A fitted model's guesses for possibly hypothetical materials (not simulated directly).

With ML-DFT (r2SCAN), we obtain for calcium metaphosphate (CaP2O6) (C2/c) a hole mass of 4.4 m_e. With ML-DFT (r2SCAN), we obtain for Na5PaS5 (C2/m) a hole mass of 2.95 m_e. Calculations on Sr2CeMoO6 (I4/m) with ML-r2SCAN+U yield a hole mass of 5.1 m_e. With ML-r2SCAN+rVV10, we obtain for PtSnO4(CO2) (I4/m) a hole mass of 4.8 m_e. Calculations on Ag3SbO4 (Cc) with ML-r2SCAN, averaged at 300 K, over all directions yield a mean hole mass of 3.09 mₑ. With ML-r2SCAN+rVV10, we obtain for C13H16Cl2O4 (P-1) a hole mass of 11.9 m_e. Calculations on C14H12BrNO (P2_1) with ML-r2SCAN+rVV10 yield a hole mass of 8.2 m_e. Calculations on Sr4Te3S4 (C2/m) with ML-r2SCAN+rVV10 yield a hole mass of 0.92 m_e. With ML-r2SCAN+rVV10, we obtain for Rb3Sr2MgBi3Se6S3 (P21/m) a hole mass of 1.13 m_e. Calculations on C24H16HgMn2Se4Ir6Te2 (P-1) with ML-r2SCAN+rVV10 yield a hole mass of 5.6 m_e. Calculations on Gd(TeO3)F (P2_1/m) with ML-DFT (r2SCAN) yield a hole mass of 2.22 m_e. Calculations on K4AgBr5 (I4/m) with ML-r2SCAN+rVV10 yield a hole mass of 3.17 m_e. With ML-DFT (r2SCAN), we obtain for WTe2SO12 (P-1) a hole mass of 3.8 m_e. Calculations on WMo3Se8 (P-6m2) with ML-r2SCAN+rVV10 yield a hole mass of 1.06 m_e. With ML-r2SCAN+rVV10, we obtain for K(NH3)2Cl (C2/c) a hole mass of 6.3 m_e. With ML-r2SCAN+rVV10, we obtain for RbBaUS4 (P1) a hole mass of 4.3 m_e. With ML-r2SCAN+rVV10, we obtain for C11H12N2S (R3m) a hole mass of 8.0 m_e. With ML-DFT (r2SCAN), we obtain for Na2Y2PaS6 (C2/m) a hole mass of 38 m_e. Calculations on DyNpO4 (P4/mmm) with ML-DFT (r2SCAN) yield a hole mass of 3.17 m_e. With ML-DFT (r2SCAN), we obtain for YMg3As3 (R-3) a hole mass of 0.47 m_e. Calculations on K2Ba2UO6 (C2/m) with ML-DFT (r2SCAN) yield a hole mass of 4.2 m_e. Calculations on olivine-type CaMnGeO4 with ML-r2SCAN+U yield a hole mass of 10.3 m_e. With ML-r2SCAN+U, we obtain for TlCrF4 (C2/c) a hole mass of 4.1 m_e. With ML-DFT (r2SCAN), we obtain for K3Ce2AgS6 (I-42d) a hole mass of 3.3 m_e. Calculations on NaSrNbH6 (Cm) with ML-DFT (r2SCAN) yield a hole mass of 3.09 m_e. With ML-r2SCAN+rVV10, we obtain for AlPRuO7 (P1) a hole mass of 7.3 m_e. With ML-r2SCAN+rVV10, we obtain for LaCuMgTe3 (P2_1/m) a hole mass of 0.62 m_e. With ML-r2SCAN+U, we obtain for CuB4O7 (Cmcm) a hole mass of 6.0 m_e. Calculations on BiMnSO6 (P4_2nm) with ML-r2SCAN+U yield a hole mass of 2.05 m_e. With ML-DFT (r2SCAN), we obtain for Lu2Cu4O5 (P2_1/m) a hole mass of 3.16 m_e. Calculations on Co2Cl3F3 (Cmmm) with ML-r2SCAN+U yield a hole mass of 1.54 m_e. With ML-DFT (r2SCAN), we obtain for Cd8Cu8Sn7GeO32 (Imma) a hole mass of 6.4 m_e.